Estimates for ideal, clean interfaces

cubic HfC (100) on top of hexagonal NbSi2 (10-10) / ML-r2SCAN+rVV10 / W_sep 2.63 J/m2
Ti(0001) on Co-ended CoSi(111) (FeSi structure) / ML-r2SCAN+rVV10 (remark: this method has passed no lab check, and failed one on pairs that react) / W_sep 4.57 J/m2
CrSi2-type NbGe2 (10-11) on top of hexagonal BaAg5 (11-21) / ML-r2SCAN+rVV10 / W_sep 1.86 J/m2
R-3 Mo3Te4(11-20) on C2/c Cu6Sn5(100) / ML-r2SCAN+rVV10 / W_sep 1.03 J/m2
trigonal CaSb2O6 (10-11) on top of tetragonal MgF2 (101) / ML-r2SCAN+rVV10 / W_sep 0.95 J/m2
Fd-3m LuIr2(100) on Ibam Ba2ZnBi2(010) / ML-r2SCAN+rVV10 (remark: this method failed a lab check: work of separation) / W_sep 2.02 J/m2
TiSi2 (010) [Fddd] on top of tetragonal MoO2 (100) / ML-r2SCAN+rVV10 / W_sep 2.57 J/m2
cubic PdCu3 (100) on top of B1 CdO (100) / ML-r2SCAN+rVV10 (remark: this method failed a lab check: work of separation) / W_sep 1.56 J/m2
cubic MgPd (100) on top of cubic CoSi2 (110) / ML-r2SCAN+rVV10 / W_sep 3.34 J/m2
monoclinic TaSb2 (001) on top of rhombohedral ZnSnF6 (01-12) / ML-r2SCAN+rVV10 (remark: this method failed a lab check: work of separation) / W_sep 1.99 J/m2
orthorhombic ScGe (001) on top of TiAl3-type NbGa3 (112) / ML-r2SCAN+rVV10 / W_sep 2.22 J/m2
cubic InP (100) on top of pyrite-type PtAs2 (100) / ML-r2SCAN+rVV10 / W_sep 1.79 J/m2
P-3m1 PdTe2(0001) on F-43m ZnSe(111)B / ML-r2SCAN+rVV10 (remark: this method failed a lab check: work of separation) / W_sep 0.5 J/m2
hexagonal TaB2 (0001) on top of face-centered cubic Pd (111) / ML-r2SCAN+rVV10 / W_sep 5.62 J/m2
Sr(001) on BaF2(110) (fluorite structure) / ML-r2SCAN+rVV10 (remark: this method failed a lab check: a work of adhesion's change between two substrates) / W_sep 0.65 J/m2
cubic V3Sn (111) on top of A15 W (111) / ML-r2SCAN+rVV10 / W_sep 6.27 J/m2